Surrogate-model predictions

Compound & Method & Remark & Work of separation [J/m²] \\
\hline
Ce (001)/CaZrO3 (001) (orthorhombic perovskite type) stack & ML-r²SCAN+rVV10 & this method failed a lab check: a work of adhesion's change between two substrates & 1.62 \\
I4/mcm Co2B(110) on P4/mmm FePt(001) & ML-r²SCAN+rVV10 & - & 4.38 \\
Ni (001)/Zr-terminated SrZrO3 (010) (orthorhombic perovskite type) stack & ML-r²SCAN+rVV10 & this method failed a lab check: a work of adhesion's change between two substrates & 1.75 \\
TbN (100)/Rb2PtS2 (011) junction & ML-r²SCAN+rVV10 & - & 0.49 \\